Estimated by a model fitted to DFT

formula & method & remark & work of separation [J/m²] \\
\hline
I4/mcm Ta2Si(112) on Imm2 Cu2SnTe3(121) & estimated r2SCAN+rVV10 & - & 2.62 \\
film of antifluorite Li$_{2}$O(111) on monoclinic ScAl$_{3}$N$_{4}$(010) [wurtzite (11-20)] & estimated r2SCAN+rVV10 & - & 1.35 \\
Fm-3m ThN(110) on P-31m Ta2N(10-10) & estimated r2SCAN+rVV10 & - & 3.59 \\
film of tetragonal YB$_{4}$(001) on cubic MgTe$_{2}$(100) & estimated r2SCAN+rVV10 & this method failed a lab check: work of separation & 2.21 \\
R-3m KPrTe2(0001) on R-3m Sr2NI(10-14) & estimated r2SCAN+rVV10 & - & 0.37 \\
film of cubic VN(100) on α-Pt$_{2}$Si(101) & estimated r2SCAN+rVV10 & - & 1.68 \\
P2/c MgWO4(010) on C2/c BiO2(11-1) & estimated r2SCAN+rVV10 & - & 0.54 \\
film of α-Pt$_{2}$Si(100) on NaCl-type NdSb(100) & estimated r2SCAN+rVV10 & - & 1.89 \\
film of face-centered cubic Ni(111) on rhombohedral CuAlO$_{2}$(01$\bar{1}$2) & estimated r2SCAN+rVV10 & this method failed a lab check: work of separation & 1.51 \\
film of orthorhombic PtGe$_{2}$(010) on cubic ZrRh$_{3}$(110) & estimated r2SCAN+rVV10 & - & 3.7 \\
film of hexagonal SrAg$_{5}$(0001) on cubic Ni$_{3}$Ge(111) & estimated r2SCAN+rVV10 & - & 2.48 \\
I41/amd Sn(101) on R-3m Pt2Te3(0001) & estimated r2SCAN+rVV10 & - & 0.53 \\
film of L10 NbIr(100) on cubic CdS(110) & estimated r2SCAN+rVV10 & this method failed a lab check: work of separation & 2.12 \\
film of TaN(10$\bar{1}$0) [P$\bar{6}$m2] on rutile RuO$_{2}$(110) & estimated r2SCAN+rVV10 & - & 2.21 \\
film of rhombohedral RbLuO$_{2}$(10$\bar{1}$4) on orthorhombic ScAlN$_{2}$(010) [wurtzite (10-10)] & estimated r2SCAN+rVV10 & - & 1.3 \\
film of α-W(110) on monoclinic ZnAs$_{2}$(100) & estimated r2SCAN+rVV10 & this method failed a lab check: work of separation & 2.07 \\